Estimated by a model fitted to DFT

estimated r²SCAN+rVV10 run on film of Rb2PtC2 (11-20) [P-3m1] on BaI2 (001) [Pnma] finished: work of interfacial separation = 0.9 J/m2
estimated r²SCAN+rVV10 run on Ca (111)/Mo2B (101) (CuAl2 structure) (remark: this method has passed no lab check, and failed one on pairs that react) finished: work of separation (WoS) = 2.5 J/m2
estimated r²SCAN+rVV10 run on film of Re (10-11) [P6_3/mmc] on B (10-11) [R-3m] (remark: this method failed a lab check: work of separation) finished: work of interfacial separation = 4.9 J/m2
estimated r²SCAN+rVV10 run on film of Ni2Si (101) [Pnma] on Si3N4 (10-10) [P6_3/m] (remark: this method failed a lab check: work of separation) finished: work of interfacial separation = 2.8 J/m2
estimated r²SCAN+rVV10 run on film of TiSi2 (001) [Fddd] on Tm2O2S (0001) [P-3m1] (remark: this method failed a lab check: work of separation) finished: work of interfacial separation = 1.5 J/m2
estimated r²SCAN+rVV10 run on film of NbSi2 (10-10) [P6_222] on Mo3Al2C (110) [P4_132] finished: work of interfacial separation = 4.1 J/m2
estimated r²SCAN+rVV10 run on Fm-3m LaMg3(111) on F-43m YNiSb(100) (remark: this method failed a lab check: work of separation) finished: work of interfacial separation = 1.9 J/m2
estimated r²SCAN+rVV10 run on R-3m Bi4Se3(0001) on R-3m RbLuO2(10-14) (remark: this method failed a lab check: work of separation) finished: work of interfacial separation = 0.4 J/m2
estimated r²SCAN+rVV10 run on film of YNiBi (110) [F-43m] on Ca3WO6 (010) [P2_1/c] finished: work of interfacial separation = 1.3 J/m2
estimated r²SCAN+rVV10 run on film of YSF (0001) [P6_3/mmc] on GaAs (111)A [F-43m] finished: work of interfacial separation = 0.9 J/m2
estimated r²SCAN+rVV10 run on film of Ni (111) [Fm-3m] on AlInAs2 (100) [P-4m2] [zincblende (110)] (remark: this method failed a lab check: work of separation) finished: work of interfacial separation = 2.3 J/m2
estimated r²SCAN+rVV10 run on film of DyH2 (111) [Fm-3m] on Hf2Te (001) [C2/m] finished: work of interfacial separation = 1.3 J/m2
estimated r²SCAN+rVV10 run on film of TbZn (110) [Pm-3m] on Hf2Si (211) [I4/mcm] finished: work of interfacial separation = 2.7 J/m2
estimated r²SCAN+rVV10 run on film of NiB (010) [Cmcm] on BeO2H2 (011) [P2_12_12_1] (remark: this method failed a lab check: work of separation) finished: work of interfacial separation = 0.4 J/m2
estimated r²SCAN+rVV10 run on Rh (111)/TiSi2 (010) (C49 structure) (remark: this method has passed no lab check, and failed one on pairs that react) finished: work of separation (WoS) = 4.9 J/m2
estimated r²SCAN+rVV10 run on film of VN (100) [Fm-3m] on TaN (10-10) [P-62m] finished: work of interfacial separation = 3.6 J/m2
estimated r²SCAN+rVV10 run on film of Nb3Al2C (110) [P4_132] on Ac (111) [Fm-3m] finished: work of interfacial separation = 2.4 J/m2
estimated r²SCAN+rVV10 run on film of LaPt2 (110) [Fd-3m] on Sb2S3 (100) [Pnma] (remark: this method failed a lab check: work of separation) finished: work of interfacial separation = 1.7 J/m2
estimated r²SCAN+rVV10 run on film of Fe (110) [Im-3m] on XeF4 (10-2) [P2_1/c] (remark: this method failed a lab check: work of separation) finished: work of interfacial separation = 3.3 J/m2
estimated r²SCAN+rVV10 run on film of ThRh3 (111) [Pm-3m] on Cu3Al (100) [Pmmn] finished: work of interfacial separation = 3.6 J/m2
estimated r²SCAN+rVV10 run on film of Ir3Si4 (100) [Pnma] on LuMg (100) [Pm-3m] finished: work of interfacial separation = 4.2 J/m2
estimated r²SCAN+rVV10 run on film of Re (0001) [P6_3/mmc] on SiO2 (01-11) [P3_221] (remark: this method failed a lab check: work of separation) finished: work of interfacial separation = 2 J/m2
estimated r²SCAN+rVV10 run on film of FeAs2 (010) [Pnnm] on MoS2 (0001) [P6_3/mmc] finished: work of interfacial separation = 0.3 J/m2
estimated r²SCAN+rVV10 run on Fm-3m ScN(100) on F-43m CdS(110) finished: work of interfacial separation = 0.5 J/m2